ML estimates for known or invented materials:

compound	space group	system	functional	ionization potential (IP) [eV]
Cs2Sb4S7	P21/c	(10-2) surface, from the bulk band edges	ML-HSE06 hybrid DFT	4.9